{"formula": "Ca1 In2 Te4", "sg": "I4/m", "xc": "ML-r²SCAN+rVV10 shifted to the HSE06 gap", "estimated absorption onset energy minus bandgap [eV]": 0.64}
{"formula": "Br6 Ce1 Cs1 Na2", "sg": "R3", "xc": "ML-r²SCAN+U shifted to the HSE06 gap", "estimated absorption onset energy minus bandgap [eV]": 1.67}
{"formula": "Cl5 Cs1 Hg1 Pb1", "sg": "C2/c", "xc": "ML-r²SCAN+rVV10 shifted to the HSE06 gap", "estimated absorption onset energy minus bandgap [eV]": 0.23}
{"formula": "SrLa2O4", "sg": "Pnma", "xc": "ML-r²SCAN+rVV10 shifted to the HSE06 gap", "estimated absorption onset energy minus bandgap [eV]": 0.45}
{"formula": "As2 Fe1 Se4", "sg": "C2/m", "xc": "ML-r²SCAN+rVV10 shifted to the HSE06 gap", "estimated absorption onset energy minus bandgap [eV]": 0.21}
{"formula": "Ca4 Cl6 Pb2 Te3", "sg": "Pnma", "xc": "ML-r²SCAN+rVV10 shifted to the HSE06 gap", "estimated absorption onset energy minus bandgap [eV]": 0.22}
{"formula": "ScOF", "sg": "P21/c", "xc": "ML-r²SCAN shifted to the HSE06 gap", "estimated absorption onset energy minus bandgap [eV]": 0.12}
{"formula": "Sr10(SbO4)6S", "sg": "P-3", "xc": "ML-r²SCAN shifted to the HSE06 gap", "estimated absorption onset energy minus bandgap [eV]": 0.44}